Machine-learning estimates, not calculations

- Hf2S(10-10) deposited on cubic ZnS(111)A: ML-estimated r2SCAN+rVV10 (remark: this method failed a lab check: work of separation) work of interfacial separation 1.6 J/m²
- CaHI(001) deposited on Sr3V2O8(0001): ML-estimated r2SCAN+rVV10 work of interfacial separation 0.2 J/m²
- Pmmn Cu3Sn(100) on P-3m1 Nd2O2S(0001): ML-estimated r2SCAN+rVV10 (remark: this method failed a lab check: work of separation) work of interfacial separation 0.7 J/m²
- ScGe(001) deposited on InSb(110): ML-estimated r2SCAN+rVV10 (remark: this method failed a lab check: work of separation) work of interfacial separation 1 J/m²
- LaSeF(0001) deposited on LiO(10-10): ML-estimated r2SCAN+rVV10 work of interfacial separation 1.1 J/m²
- Fm-3m Cu(111) on R-3m LiPb(11-20): ML-estimated r2SCAN+rVV10 work of interfacial separation 1.8 J/m²
- P21/c MoO2(010) on P4/nmm PrOI(001): ML-estimated r2SCAN+rVV10 (remark: this method failed a lab check: work of separation) work of interfacial separation 0.2 J/m²
- Na(110) on RuB2(210) (ruthenium diboride structure): ML-estimated r2SCAN+rVV10 (remark: this method has passed no lab check, and failed one on pairs that react) work of separation (WoS) 1.8 J/m²
- Ta2N(0001) deposited on LaH2(111): ML-estimated r2SCAN+rVV10 work of interfacial separation 2.4 J/m²
- ZrIr3(111) deposited on ZnSnF6(01-12): ML-estimated r2SCAN+rVV10 (remark: this method failed a lab check: work of separation) work of interfacial separation 0.9 J/m²
- TiAl3(112) deposited on Zr2Ni(101): ML-estimated r2SCAN+rVV10 work of interfacial separation 3.2 J/m²
- ZrSi2(001) deposited on Pt3Ge2(101): ML-estimated r2SCAN+rVV10 work of interfacial separation 2.7 J/m²
- Cu2GeTe3(010) deposited on HgI2(001): ML-estimated r2SCAN+rVV10 (remark: this method failed a lab check: work of separation) work of interfacial separation 0.3 J/m²
- MgAl2Se4(0001) deposited on Gd3BiO3(20-1): ML-estimated r2SCAN+rVV10 work of interfacial separation 0.7 J/m²
- Cmcm NiB(111) on I-4 BAsO4(100): ML-estimated r2SCAN+rVV10 (remark: this method failed a lab check: work of separation) work of interfacial separation 0.8 J/m²
- Ca3VN3(010) deposited on AlPO4(0001): ML-estimated r2SCAN+rVV10 work of interfacial separation 2.3 J/m²